Estimated by a model fitted to DFT

Crystal, Functional, Remark, Work of separation [J/m²]
P6/mmm SrAg5(10-10) on Fm-3m CrN(100), ML-estimated r2SCAN+rVV10, this method failed a lab check: work of separation, 1.35
Fm-3m Pt(111) on Fd-3m YRh2(110), ML-estimated r2SCAN+rVV10, -, 4.2
CoGa3 (100) covered by TiN (100), ML-estimated r2SCAN+rVV10, -, 1.57
PrOI (001) covered by AuSn (10-11), ML-estimated r2SCAN+rVV10, this method failed a lab check: work of separation, 0.32
PdTe (10-10) covered by TiSi2 (001) (Cmcm), ML-estimated r2SCAN+rVV10, -, 1.75
SrAs (10-10) covered by NiB (110), ML-estimated r2SCAN+rVV10, this method failed a lab check: work of separation, 1.93
Nb3Se4 (11-20) covered by Na (110), ML-estimated r2SCAN+rVV10, -, 0.9
MgSe (100) covered by IrGe (001), ML-estimated r2SCAN+rVV10, this method failed a lab check: work of separation, 0.67